ML-DFT-HSE06 gives Si_In in BiIn3S4 in Cc, No. 9 (remark: further charges may be stable) an E(+/0) - E_VBM of 1.16 eV.
ML-DFT-HSE06 gives Mg_Cu in Cu2CdGeTe2S2 in C2, No. 5 (remark: further charges may be stable) an E(+/0) - E_VBM of 1.03 eV.
ML-DFT-HSE06 gives F_S in IrPS in P213, No. 198 (remark: further charges may be stable) an E(+/0) - E_VBM of 1.98 eV.
ML-r2SCAN with HSE06 band edges predicts that Sr_Ag in YAgSe2 in P212121, No. 19 (remark: further charges may be stable) has an E(+/0) - E_VBM of 2.00 eV.
ML-r2SCAN with HSE06 band edges predicts that Si on Sn's site in BaSnSi3O9 in P-6c2 (remark: further charges may be stable) has an E(+/0) - E_VBM of 1.02 eV.
ML-DD-RSH-CAM gives Zr_La in La3CuSiSe7 in P63, No. 173 (remark: further charges may be stable) an E(+/0) - E_VBM of 1.86 eV.
ML-DFT-HSE06 gives V on Mg's site in MgS in Fm-3m (remark: further charges may be stable) an E(+/0) - E_VBM of 1.27 eV.
ML-r2SCAN+rVV10 with HSE06 band edges gives La_Hg in Hg3CdS4 in I-42m, No. 121 (remark: further charges may be stable) an E(+/0) - E_VBM of 0.80 eV.